Q: What does ML-r2SCAN give for Hf₃O₂PdGa₃ (P6̄2m)?
A: The ρ0 × λ is 23.7 ×10⁻¹⁶ Ω m².

Task: estimate the ML-r2SCAN result for Mg₄Ba₅ (C2/m).
Answer: imaginary part of the interband dielectric function at 3 eV 5.43

Q: What does ML-HSE06 give for AgCaAsO₄ (Cmcm)?
A: The predicted electronic band gap Eg with SOC included is 3.16 eV.

Task: estimate the ML-r2SCAN+rVV10 result for Y6CoTe5 (C2/m).
Answer: stiffness coefficient c12 30 GPa

Task: estimate the ML-r2SCAN+rVV10 result for Ca2HfZrAs4 (P2/m).
Answer: density of states at the Fermi energy 0.115 per eV per atom

Task: estimate the ML-r2SCAN result for W₃O (P6₃22).
Answer: vibrational free energy F_vib at T = 1000 K -328 meV atom⁻¹

Q: What does ML-r2SCAN give for Pt₆PdNi (P4/mmm)?
A: The stiffness coefficient c11 is 323 GPa.

Task: estimate the ML-r2SCAN result for Zn₁₆Sc₂Ge (R3m).
Answer: CIELAB lightness L* 82.4

Q: What does ML-r2SCAN+rVV10 give for GeO (Pmn21)?
A: The band gap pressure coefficient is -162 meV/GPa.

Q: What does ML-r2SCAN give for neutral Va_N in Ti₅Ca₂N₈ (Pmn2₁) (N-rich)?
A: The change in net magnetic moment is 0.02 μB.

Task: estimate the ML-r2SCAN+rVV10 result for Zr₆CuBi₆S₁₉Cl₅ (Pmn2₁).
Answer: spacing of the two lowest CBs 0.00 eV

Task: estimate the ML-r2SCAN result for Fe₅ZrTb₄Si₆ (I4mm).
Answer: minimum plasma frequency 1.40 eV